Calculated results with some random noise added

formula, symmetry, system, functional, remark, result
monoclinic HfO2, P21/c, S-on-O substitution immediately neighbouring the V_O defect, approximate HSE06, a level of S_O–v_O may be missing, binding energy (positive if they attract) (S_O(0) + v_O(+1) → S_O–v_O(+1)) 1 eV
α-Al2O3, -, one H atom in an interstitial position immediately neighbouring the Si_Al substitutional defect, approximate HSE06, -, pair binding energy (Si_Al(+1) + H_i(+1) → Si_Al–H_i(+2)) -0.89 eV